Rough figures, taken from calculations and perturbed at random

When a F atom at an interstitial site beside an Au_Si substitution in silicon is calculated with approximate HSE06, the binding energy (attraction positive) for Au_Si(0) + F_i(+1) → Au_Si–F_i(+1) is 0.86 eV.
When one Mg atom in place of a host Hf atom in the first coordination shell of one C atom in place of a host O atom in ferroelectric orthorhombic HfO2 is calculated with approximate HSE06 (remark: the host may rearrange around C_O(+6); C_O(+6) may not be converged), the energy released by the reaction C_O(+6) + Mg_Hf(-2) → C_O–Mg_Hf(+4) is 2.59 eV.
When substitutional Mg on the Si site directly beside the B_C substitutional defect in 4H-SiC (P63mc) is calculated with approximate HSE06 (remark: B_C–Mg_Si can rearrange into a lower defect), the binding energy (positive if they attract) (B_C(-1) + Mg_Si(0) → B_C–Mg_Si(-1)) is 0.81 eV.
We ran approximate HSE06 on the O vacancy paired with the O vacancy in quartz (SiO2) (P3221) and found that its binding energy of the pair in charge state -1 is 0.85 eV.
When F on the O site beside Al substituting for Ti in tetragonal SrTiO3 is calculated with approximate HSE06 (remark: sensitive to the host's soft mode; the perfect host can distort, which the reference lacks), the binding energy in the neutral charge state is 3.53 eV.
When a Ga_i interstitial beside B on the Ga site in alpha-GaN is calculated with approximate HSE06 (remark: B_Ga–Ga_i(+3) has rearranged away from the named sites), the pair binding energy (B_Ga(0) + Ga_i(+3) → B_Ga–Ga_i(+3)) is 3.08 eV.
When Ga on Sn's site next to Y on Sn's site in litharge-type SnO is calculated with approximate HSE06, the binding energy for Ga_Sn(-1) + Y_Sn(+1) → Ga_Sn–Y_Sn(0) is 0.38 eV.
We ran approximate HSE06 on a complex of Ta on the Hf site and the Hf vacancy in HfZrO4 (Pc) (an ordered alloy) (remark: v_Hf can rearrange into a lower defect) and found that its binding energy of the complex formed via Ta_Hf(+1) + v_Hf(-2) → Ta_Hf–v_Hf(-1) is 0.5 eV.
We ran approximate HSE06 on the H_i defect adjacent to H at an interstitial site in β-Si3N4 and found that its stabilization energy of the pair in H_i(-1) + H_i(-1) → H_i–H_i(-2) is 0.13 eV.
We ran approximate HSE06 on one Ca atom in place of a host Ga atom paired with Zn at a site normally held by Ga at nearest-neighbour distance in monoclinic Ga2O3 (remark: the host may rearrange around Ca_Ga–Zn_Ga(+1)) and found that its pair binding energy (Ca_Ga(0) + Zn_Ga(+1) → Ca_Ga–Zn_Ga(+1)) is 0.27 eV.
When a complex of substitutional Al on the Y site and a single Al atom replacing Y at nearest-neighbour separation in C-type Y2O3 is calculated with approximate HSE06, the charge-neutral pair binding energy is 0.29 eV.
When a nearest-neighbor pair of an O interstitial and a H_i interstitial in monoclinic ZrO2 (P21/c) is calculated with approximate HSE06, the energy released by the reaction H_i(-1) + O_i(-2) → H_i–O_i(-3) is -0.18 eV.
When substitutional Ti on the Al sublattice beside substitutional La on the Al sublattice in alpha-Al2O3 is calculated with approximate HSE06, the charge-neutral pair binding energy is 0.5 eV.
We ran approximate HSE06 on a nearest-neighbor pair of substitutional nitrogen on the oxygen sublattice and lanthanum substituting for zirconium in zircon, ZrSiO4 and found that its binding energy evaluated at the host's own trapped electron's level is -0.51 eV.
We ran approximate HSE06 on an empty O lattice site adjacent to one N atom in place of a host O atom in bixbyite In2O3 (Ia-3) (remark: the host may rearrange around N_O–v_O(+4)) and found that its reaction energy gain for N_O(+2) + v_O(+2) → N_O–v_O(+4) is -0.86 eV.
We ran approximate HSE06 on Y on Al's site next to interstitial N in wurtzite AlN and found that its complex binding energy for total charge +1 is -0.07 eV.
When the Si_Sb-H_i pair in GaSb-I is calculated with approximate HSE06, the binding energy (positive if they attract) (Si_Sb(-1) + H_i(+1) → Si_Sb–H_i(0)) is 0.68 eV.
When a single Ag atom replacing Zn paired with a vacancy on the Zn sublattice at nearest-neighbour distance in zinc-blende ZnS (F-43m) is calculated with approximate HSE06 (remark: the host may rearrange around Ag_Zn–v_Zn(0); Ag_Zn–v_Zn can rearrange into a lower defect), the binding energy in the neutral charge state is 0.97 eV.